ML estimates for materials that may not exist (not calculations):

formula; symmetry; case; functional; energy of formation [eV]
AcBO3; Pnma; neutral O vacancy, oxygen chemical potential at its upper limit; ML-r²SCAN; 6.44
cadmium gallium aluminum selenide (CdGaAlSe4); P4/nbm; neutral Se vacancy, selenium chemical potential at its upper limit; ML-r2SCAN+rVV10; 2.88